| Crystal | Functional | Result |
|---|---|---|
| tetragonal TiAl3 (112) on a CrB-type TaB (001) substrate, coincidence cell 3 | ML-r2SCAN+rVV10 | ΔΦ (TiAl3 relative to TaB) 0.55 eV |
| cubic MgPd (111) on a hexagonal PtTe (10-10) substrate | ML-r2SCAN+rVV10 | ΔΦ (MgPd relative to PtTe) -0.53 eV |
| cubic Mo3Ga (110) on a tetragonal FePt (001) substrate, coincidence cell 2 | ML-r2SCAN+rVV10 | ΔΦ (Mo3Ga relative to FePt) -0.70 eV |
| fcc Cu (100) on a hexagonal HfB2 (0001) substrate | ML-r2SCAN+rVV10 | ΔΦ (Cu relative to HfB2) -0.50 eV |